Formula; Symmetry; System; Method; Remark; Result
KYPt4; F-43m; -; ML-DFT-r2SCAN; -; bulk modulus 149 GPa
cubic InTe3; Im-3; -; ML-DFT-r2SCAN; -; shear modulus 10.9 GPa
monoclinic Cs2TiS3; C2/m; -; ML-DFT-r2SCAN; -; electronic permittivity by r2SCAN 3.97
tetragonal SnB2S; I-42d; -; ML-DFT-r2SCAN; -; formation energy 0.03 eV per atom
Si(110)–RhTe interface; -; -; ML-DFT-r2SCAN; -; interface energy -0.58 J/m²
rhombohedral Y12Mg12InAg3; R-3m; -; ML-DFT-r2SCAN; -; shear modulus 26.0 GPa
tetragonal LiInHfBr6; P-42m; -; ML-r2SCAN+rVV10; -; predicted band gap 2.60 eV
monoclinic Na2SbBr5; C2; -; ML-DFT-r2SCAN; -; predicted band gap 2.50 eV
Ba2HfS4(001)/ZnO(10-10) junction; -; -; ML-r2SCAN+rVV10 with HSE06 band edges; -; valence offset (film less substrate) 0.74 eV
tetragonal Cs3CdF5; I4/mcm; -; ML-r2SCAN+rVV10; without LO-TO splitting; highest zone-center phonon frequency 440 cm⁻¹
V4As3 on ZnTe(001); -; -; ML-DFT-r2SCAN; -; interface energy 1.15 J/m²
glassy silicon yttrium oxide (Y/(Si+Y) = 0.12); -; -; ML-DFT-r2SCAN; a learned potential made the glass; formation energy -3.01 eV/atom
triclinic K2MnSnCl6; P-1; -; ML-DFT-HSE06; -; predicted band gap 3.60 eV
trigonal In2Ge2S3; P3m1; -; ML-r2SCAN+rVV10; -; bulk modulus 35.3 GPa
tetragonal BaZn2Sn2O7; I4/mmm; -; ML-DFT-r2SCAN; -; formation energy -1.95 eV per atom
amorphous Si84La16 oxide; -; -; an ML model of a learned potential; -; density 2.84 g/cm³
tetragonal AgCd2AlS4; I-42m; -; ML-DFT-r2SCAN; -; mean electron effective mass 0.218 electron masses
triclinic TlH2IrBr4Cl4; P-1; -; ML-r2SCAN+rVV10; -; mean electron effective mass 1.70 electron masses
amorphous Sb88Al8Ti4 oxynitride with 37% N; -; -; an ML model of a learned potential; -; density 5.07 g/cm³
In0.5Ga0.5As0.1875P0.8125/Hg0.0625Zn0.9375Se0.375Te0.625, pseudomorphic on InP(001); -; -; ML-HSE06 with spin–orbit coupling; this method failed a lab check; electron barrier from the first layer into the second 0.45 eV
orthorhombic Ca12TaP24C2; Fmm2; -; ML-DFT-r2SCAN; -; electronic permittivity by r2SCAN 9.1
AlGeO3; P-31m; -; ML-DFT-r2SCAN; -; formation energy -2.46 eV per atom
orthorhombic Ag2ZnScF7; Imm2; -; ML-DFT-r2SCAN; -; mean electron effective mass 0.57 electron masses
hexagonal C(0001)/Ba2TiO4(10-1); -; -; ML-r2SCAN+rVV10; this method failed a lab check; work of separation 0.29 J/m²
a-Co–Si–B (75 at.% Co, 14 at.% Si and 11 at.% B); -; -; ML-DFT-r2SCAN; "a learned potential made the glass; the modulus is about 15% above a fully relaxed glass's"; Young's modulus 173 GPa
Hf2TiNi2Au2P4; Pm; -; ML-DFT-r2SCAN; -; plasma frequency 1.91 eV
La0.5Y0.5Al0.5In0.5O3/Sr0.5Pb0.5Hf0.5Ti0.5O3, pseudomorphic on KNbO3(001); -; -; an ML model of a dielectric-dependent hybrid with spin–orbit coupling; this method failed a lab check; hole barrier from the first layer into the second -1.05 eV
glassy TaBaOx (Ta:Ba = 63:37); -; -; ML-r2SCAN+rVV10; a learned potential made the glass; formation energy -3.20 eV/atom
triclinic AsMn3Ti18O38; P-1; -; ML-DFT-HSE06; -; predicted band gap 1.74 eV
Ti2BeSi2; P4/mbm; -; ML-DFT-r2SCAN; -; predicted band gap 0.00 eV
6H-SiC(000-1)–NiAl interface; -; -; ML-DFT-r2SCAN; -; interface energy 2.09 J/m²
tetragonal ThZnAsN; P4/nmm; (111) slab; ML-r2SCAN+rVV10; -; ionization potential 3.86 eV